| formula | space group | functional | remark | predicted direct gap Eg,dir with spin-orbit coupling included [eV] |
|---|---|---|---|---|
| RaZrSe3 | C2/c | ML-r2SCAN+rVV10 | - | 0.4 |
| monoclinic Cs2Li2O4Pb | C2/m, #12 | ML-HSE | - | 3.0 |
| monoclinic ordered Na0.5Li0.5SbS2 | C2, #5 | ML-HSE | - | 1.5 |
| cubic CsF14FrXe2 | P213, #198 | ML-r²SCAN | - | 3.5 |
| orthorhombic Ba2Cd2KN3 | Pnma, #62 | ML-HSE | - | 1.2 |
| triclinic BaSe3Zr | P-1, #2 | ML-r2SCAN+rVV10 | - | 0.4 |
| orthorhombic AlBiBr7Rb3Te | Amm2, #38 | ML-HSE | - | 2.2 |
| rhombohedral HfO6Sc2Sr | R3, #146 | ML-HSE | - | 6.1 |
| K4Ho3BiTe8 | P21/c | ML-HSE | 4f levels left out | 1.8 |
| trigonal F6MgSn | P312, #149 | ML-HSE | - | 7.6 |
| KTl2CuRe2Tc2O16 | P1 | ML-r²SCAN | - | 0.9 |
| monoclinic Ba4GeO10Ti2 | Pm, #6 | ML-r²SCAN | - | 3.4 |
| K3Hg2Br2F5 | I4/mmm | ML-r²SCAN | - | 2.6 |
| tetragonal GeHgSe4Tl2 | I-42m, #121 | ML-HSE | - | 0.9 |
| monoclinic CuF7PoSr2Tl | P21/c, #14 | ML-r²SCAN | - | 0.8 |
| triclinic Hf10O21Sn | P-1, #2 | ML-r²SCAN | - | 3.1 |
| Cs2ScBr5 | I4mm | ML-HSE | - | 4.6 |
| orthorhombic Ba2InLuTe5 | Cmc21, #36 | ML-r2SCAN+rVV10 | - | 0.9 |
| tetragonal AgGaI4 | I-4, #82 | ML-HSE | - | 3.0 |
| monoclinic BiTe3Y | P21/m, #11 | ML-GW (G₀W₀@r2SCAN) | - | 1.0 |
| trigonal AsCd2F10H | P3221, #154 | ML-r2SCAN+rVV10 | - | 4.6 |
| tetragonal Ca4SnTe5 | I4, #79 | ML-HSE | - | 1.9 |
| monoclinic BiGa2O6Sb | C2/m, #12 | ML-r²SCAN | - | 2.8 |
| rhombohedral AsBrCdZn | R3m, #160 | ML-r2SCAN+rVV10 | - | 1.0 |